Approximate values from a learned model for materials that may not exist:

## HgCuTe2 (P4/nmm)
ML-DFT (r2SCAN) results
estimated band gap: 0.00 eV